| Formula | Symmetry | Case | Method | Ionization potential [eV] |
|---|---|---|---|---|
| orthorhombic SiP₂(010) surface | Pbam, orthorhombic | from the bulk band edges | ML-DFT-HSE06 | 5.94 |
| orthorhombic SrBaBN₂Cl(100) surface | Pnma, orthorhombic | from the bulk band edges | ML-DFT-HSE06 | 4.68 |
| NASICON-type AgSn₂P₃O₁₂(101̄4) surface | - | from the bulk band edges | ML-DFT-HSE06 | 8.24 |
| triclinic YCO₂(111) surface | P1̄, triclinic | from the bulk band edges | ML-DFT-r2SCAN | 4.98 |
| orthorhombic SiS₂(100) surface | Fdd2, orthorhombic | from the bulk band edges | ML-DFT-HSE06 | 7.67 |
| rhombohedral BiLi₂IO₆(101̄1) surface | R3̄, rhombohedral | from the bulk band edges | ML-DFT-HSE06 | 6.01 |
| monoclinic GaBa₂LiO₄(101̄) surface | P2₁/m, monoclinic | from the bulk band edges | ML-DFT-r2SCAN | 3.88 |
| orthorhombic LiKSe(110) surface | Pbcn, orthorhombic | from the bulk band edges | ML-DFT-r2SCAN | 4.05 |
| LuAgS2 | R-3m | (0001) surface, from the bulk band edges | ML-DFT-HSE06 | 5.04 |
| PbCl2-type SrF₂(100) surface | - | from the bulk band edges | ML-DFT-r2SCAN | 8.47 |
| In2TiS5 | C2/m | (001) surface, from the bulk band edges | ML-DFT-HSE06 | 6.73 |
| orthorhombic ZrGd₂O₅(100) surface | Cmcm, orthorhombic | from the bulk band edges | ML-DFT-HSE06 | 6.21 |